compound	symmetry	system	theory	energy of formation [eV]
Cu2MnSnSe4	I-4	neutral Se vacancy, Se-rich	ML-DFT-r2SCAN	2.01
Al3 C2 Si1 Th6	P4/nmm	neutral Al vacancy, aluminum chemical potential at its upper limit	ML-DFT-r2SCAN	1.64
Cs3 Ni1 Sc3	C2/m	neutral Ni vacancy, nickel chemical potential at its upper limit	ML-DFT-r2SCAN	1.01
Bi2 Hg1 S4	Amm2	neutral Bi vacancy, bismuth chemical potential at its upper limit	ML-DFT-r2SCAN	2.88
CaPdBN	P4/nmm	neutral Ca vacancy, Ca-rich	ML-DFT-r2SCAN	3.73
Ti4Ga5Be	P4/m	neutral Ga vacancy, Ga-rich	ML-DFT-r2SCAN	1.96
Ge1 N4 Si1 Zr1	R-3m	neutral N vacancy, nitrogen chemical potential at its upper limit	ML-DFT-r2SCAN	2.15
Hf8Rh2O	C2/m	neutral Rh vacancy, Rh-rich	ML-DFT-r2SCAN	3.45
Ba2 O32 Sb15	R-3	neutral Sb vacancy, antimony chemical potential at its upper limit	ML-DFT-r2SCAN	2.70
Ga1 In1 Mg1 Se4	I-4	neutral Ga vacancy, gallium chemical potential at its upper limit	ML-r²SCAN+rVV10	4.42
Cl2 Cu2 O5 Te2	P-4	neutral O vacancy, oxygen chemical potential at its upper limit	ML-DFT-r2SCAN	2.29
O9 Pa2 Sr4	P63/m	neutral O vacancy, oxygen chemical potential at its upper limit	ML-DFT-r2SCAN	6.37
C40H34N4	P-1	neutral N vacancy, nitrogen chemical potential at its upper limit	ML-DFT-r2SCAN	1.87
As1 Cl7 P1 Ta1	P21/c	neutral P vacancy, phosphorus chemical potential at its upper limit	ML-r²SCAN+rVV10	2.44
Bi1 Sb1 Te3	P21/m	neutral Te vacancy, tellurium chemical potential at its upper limit	ML-r²SCANh	1.52
Au2 Ga2 Sr1 Y1	P-3m1	neutral Y vacancy, yttrium chemical potential at its upper limit	ML-DFT-r2SCAN	3.30
Ba2 O8 Sn3	P4332	neutral Ba vacancy, barium chemical potential at its upper limit	ML-DFT-r2SCAN	10.31
Cs2 Hf5 N8 Zn1	P2/m	neutral N vacancy, nitrogen chemical potential at its upper limit	ML-DFT-r2SCAN	3.11
PdRhVO6	P-421m	neutral O vacancy, O-rich	ML-DFT-r2SCAN	1.62
Ti3Cd3N	Fd-3m	neutral N vacancy, N-rich	ML-DFT-r2SCAN	4.42
Ca1 Hf4 O24 P6	P1	neutral O vacancy, oxygen chemical potential at its upper limit	ML-DFT-r2SCAN	4.61
UTa3C4	R-3m	neutral C vacancy, C-rich	ML-DFT-r2SCAN	1.24
Cr1 Cs1 Te2	P-1	neutral Cs vacancy, cesium chemical potential at its upper limit	ML-r²SCAN+rVV10	2.47
Ca4 In2 Mg6 Ni9 Pt3	P-4m2	neutral In vacancy, indium chemical potential at its upper limit	ML-DFT-r2SCAN	2.17